Surrogate-model predictions for possibly hypothetical materials (not simulated directly).

1. Ru(0001)/valentinite-type Sb$_{2}$O$_{3}$(100): ML-r2SCAN+rVV10 with HSE06 band edges barrier height Φ$_{Bn}$ 1.24 eV
2. a-WO$_{3}$-SiO$_{2}$ (molar ratio 84:16): ML-r2SCAN meta-GGA (remark: a learned potential made the glass) ε(0) 9.9
3. La$_{4}$Y$_{4}$Te$_{4}$Pt$_{3}$Rh in R3m: ML-r2SCAN+rVV10 ω$_{p}$ 2.32 eV
4. KSrF3 in Pm-3m, K migration by the vacancy mechanism, charge: 1, path: the easiest: ML-HSE06 on a learned potential's paths migration barrier 0.51 eV
5. a-Te$_{47}$S$_{41}$Ge$_{12}$: ML-HSE06 hybrid DFT (remark: a learned potential made the glass) estimated gap without tail states 1.65 eV
6. Pd$_{2}$AsO$_{4}$ in P$\bar{1}$, neutral vacancy on the O sublattice ($\mathrm{V_{O}}$), O-rich: ML-r2SCAN meta-GGA E$_{f}$ 2.09 eV
7. Sr(111)/Ti-terminated 211 MAX-type Ti$_{2}$SnC(0001): ML-r2SCAN+rVV10 (remark: this method failed a lab check) work of separation W$_{sep}$ 1.97 J/m2
8. GeTi(PO$_{4}$)$_{2}$ in P$\bar{1}$: ML-r2SCAN+U formation enthalpy -2.46 eV/atom
9. Sr$_{6}$Si$_{6}$Ni$_{4}$Bi$_{2}$O$_{25}$ in I23: ML-r2SCAN+U and HSE06 electronic contribution to the dielectric constant 3.38
10. CaY$_{2}$ZrO$_{6}$ (calcium yttrium zirconium oxide) in R3, N-for-O substitution ($\mathrm{N_{O}}$): ML-HSE06 hybrid DFT (remark: further charges may be stable) trap level E$_{t}$ − E$_{v}$ (0/−1) 2.35 eV
11. CaFe$_{2}$Ru$_{6}$O$_{15}$ (calcium iron ruthenium oxide) in P$\bar{6}$m2: ML-r2SCAN meta-GGA shear modulus μ 79 GPa
12. TmTaO$_{4}$ (thulium tantalum oxide) in P2$_{1}$: ML-r2SCAN meta-GGA formation enthalpy -3.57 eV/atom
13. ZnAlF$_{5}$ (zinc aluminum fluoride) in C2/c, (10$\bar{1}$) slab: ML-r2SCAN meta-GGA VBM depth below vacuum 9.28 eV
14. Y2Ti8Al3Ga6Ni4 in P-3: ML-r2SCAN meta-GGA ω$_{p}$ 1.67 eV
15. single-layer MoS$_{2}$ on a Cu(111) electrode: ML-r2SCAN+rVV10 with HSE06 band edges (remark: this method failed a lab check) barrier height Φ$_{Bn}$ 0.50 eV
16. NiMn$_{2}$Te$_{6}$ (nickel manganese telluride) in P$\bar{3}$1m: ML-r2SCAN+rVV10 formation enthalpy -0.32 eV/atom
17. β-(Al$_{0.625}$Ga$_{0.375}$)$_{2}$O$_{3}$–β-Al$_{1.25}$In$_{0.5}$Ga$_{0.25}$O$_{3}$ heterointerface (substrate: β-AlIn$_{0.25}$Ga$_{0.75}$O$_{3}$(010)): an ML model of a dielectric-dependent hybrid with spin–orbit coupling (remark: this method failed a lab check) hole barrier from β-Al$_{1.25}$Ga$_{0.75}$O$_{3}$ into β-Al$_{1.25}$In$_{0.5}$Ga$_{0.25}$O$_{3}$ 0.07 eV
18. single-layer HfSe$_{2}$ on a Mg(10$\bar{1}$0) electrode: ML-r2SCAN+rVV10 unrelaxed interfacial cleavage energy 0.64 J/m2
19. face-centered cubic Rh, sulfur dissolved at low concentration: ML-r2SCAN meta-GGA solution energy relative to the elemental solute 1.07 eV
20. PbSn$_{0.5}$Ti$_{0.5}$O$_{3}$–LaScO$_{3}$ heterointerface (substrate: Ba$_{0.5}$Pb$_{0.5}$TiO$_{3}$(001)): an ML model of a dielectric-dependent hybrid with spin–orbit coupling (remark: this method failed a lab check) hole barrier from PbSn$_{0.5}$Ti$_{0.5}$O$_{3}$ into LaScO$_{3}$ 0.76 eV
21. cubic CdSe(110)/tetragonal AlGaAs$_{2}$(100) [zincblende (110)] stack, coincidence cell 2: ML-r2SCAN+rVV10 (remark: this method failed a lab check) work of separation W$_{sep}$ 1.14 J/m2
22. ZnRhF$_{7}$ (zinc rhodium fluoride) in Imma, (112) slab: ML-r2SCAN+rVV10 VBM depth below vacuum 8.81 eV
23. amorphous Zr0.6Al0.4O1.54N0.17 on 4H-SiC: ML-r2SCAN with hybrid band edges (remark: a learned potential made the glass; this method failed a lab check) CBO (Zr$_{0.6}$Al$_{0.4}$O$_{1.54}$N$_{0.17}$ minus 4H-SiC) 0.41 eV
24. rhombohedral RbErS$_{2}$(10$\bar{1}$4)/tetragonal SnO(001) stack: ML-r2SCAN+rVV10 (remark: this method failed a lab check) work of separation W$_{sep}$ 0.31 J/m2